Calculated results with some random noise added

Q: What does approximate HSE give for C on O's site next to S on O's site in monoclinic HfO2 [P21/c] (remark: a level of C_O–S_O may be missing)?
A: The trap level Et − Ev (0/2-) is 4.01 eV.

Task: estimate the approximate HSE result for Be_Si–Cl_C in 4H-carborundum [P6_3mc].
Answer: association energy (EF at midgap, positive if bound) 4.71 eV